A fitted model's guesses for possibly hypothetical materials (not simulated directly)

[ML-r2SCAN meta-GGA] As6O24SbV3 (space group P1): elastic constant (C11) = 112 GPa
[ML-r2SCAN+U] MnCrGe2O6 (space group P-1): elastic constant (C11) = 211 GPa
[ML-r2SCAN meta-GGA] Hf2Pd2Ru (space group P-3m1): elastic constant (C11) = 258 GPa
[ML-r2SCAN meta-GGA] AuLu6Mg4Ni5 (space group C2/m): elastic constant (C11) = 107 GPa
[ML-r2SCAN meta-GGA] Li2In2Se3S (space group C2): elastic constant (C11) = 53 GPa
[ML-r2SCAN meta-GGA] Au3Ga4La2Pt (space group P-4m2): elastic constant (C11) = 156 GPa
[ML-r2SCAN+U] Ni3O8Pb3Pt (space group C2/m): elastic constant (C11) = 160 GPa
[ML-r2SCAN+U] B3CrO7Sr (space group Cmme): elastic constant (C11) = 376 GPa
[ML-r2SCAN meta-GGA] ScNbCo (space group Imma): elastic constant (C11) = 210 GPa
[ML-r2SCAN meta-GGA] Ba3PdRh2 (space group P4/mmm): elastic constant (C11) = 71 GPa
[ML-r2SCAN meta-GGA] Ni5Pd7 (space group C2/m): elastic constant (C11) = 276 GPa
[ML-r2SCAN meta-GGA] CrEuNO (space group P4/mmm): elastic constant (C11) = 284 GPa
[ML-r2SCAN meta-GGA] CMo20Si12 (space group P2/m): elastic constant (C11) = 446 GPa
[ML-r2SCAN meta-GGA] PtSc2Te (space group P-6m2): elastic constant (C11) = 142 GPa
[ML-r2SCAN meta-GGA] Gd2OS2 (space group Pnma): elastic constant (C11) = 125 GPa
[ML-r2SCAN meta-GGA] Co2NiSb (space group P21/m): elastic constant (C11) = 233 GPa